{"compound": "amorphous 60.5TeO2·23.5La2O3·16TiO2", "method": "ML-r²SCAN", "remark": "a learned potential made the glass", "static k value": 19}